These calculated values have been blurred a little, so none is exact.

Approximate DFT-r2SCAN | vacancy-mediated arsenic diffusion on the phosphorus sublattice in InP (singly negative) | migration barrier in all three dimensions | about 2.5 eV
The ΔE_seg (bulk Si → interface) that approximate DFT-HSE06 assigns to indium occupying the silicon site at the interface of GaP grown on (001)-oriented silicon (1.69×10¹⁴ atoms/cm²) is -0.8 eV.
System: interstitial beryllium diffusion in α-quartz GeO2 (doubly positive); functional: approximate DFT-r2SCAN; 3D migration energy Em (upper bound): about 1.0 eV.
For vacancy-mediated silver diffusion on the iridium sublattice in Ir, we find the approximate DFT-r2SCAN maximum saddle-point energy of jumps in which the solute moves to be 1.09 eV.
Method: approximate r2SCAN+rVV10 with HSE06 band edges; property: conduction band offset ΔEc (positive if lower in Sc2Te3); structure: C2/m As2Te3(201) on Fddd Sc2Te3(001); value: -0.47 eV.
The entry for C in place of As at the interface of In0.25Ga0.75As on GaAs(001) (1.56×10¹⁴ per cm²) records the approximate DFT-r2SCAN segregation energy from bulk In0.25Ga0.75As as about -0.02 eV.
Here the change in n-type Schottky barrier height for Se at film void site 3 (neighbors Hf ×2, Si ×5) in a-Hf0.50Si0.50/Si contact stack sample #4 is given by approximate r2SCAN (VASP, relaxed, force limit: 0.01, spin orbit: False) as -0.1 eV.
What does approximate DFT-HSE06 give for the pair binding energy (Fermi energy at mid-gap, energy cost of separating the pair) of As on Si's site next to a vacancy of O in alpha-quartz SiO2 (P3221) (remark: the host may rearrange around As_Si–v_O(+1))? about 2.6 eV.
For carbon at the oxygen position (CO) in polar orthorhombic HfO2 (Pca21) (remark: the host may rearrange around C_O(+4)), approximate DFT-r2SCAN gives the (+3/+4) thermodynamic transition level above the valence band edge as about 1.69 eV.
Modelling the complex formed by carbon at the oxygen position and carbon at the oxygen position (CO–CO) in beta-Ga2O3 with approximate DFT-HSE06, one finds that the pair binding energy ((C_O-C_O)⁻¹ from C_O⁻¹ + C_O⁰, energy cost of separating the pair) is about 3.37 eV.
Approximate r2SCAN+rVV10 with HSE06 band edges conduction band offset ΔEc (positive if lower in Y3TaO7) for the trigonal CaMg2As2 (0001)/orthorhombic Y3TaO7 (110) interface: 0.00 eV.
In the case of triclinic CaGe2O5 (100) with a hexagonal HfB2 (11-20) overlayer (remark: this method failed a lab check: a barrier's change between two metals on one substrate), the barrier height ΦBn from approximate r2SCAN+rVV10 with HSE06 band edges is about 0.52 eV.
What does approximate PBE0 give for the (0/+2) thermodynamic transition level above the valence band edge of the complex formed by scandium at the zirconium position and chlorine at the oxygen position (ScZr–ClO) in monoclinic ZrO2? 1.2 eV.
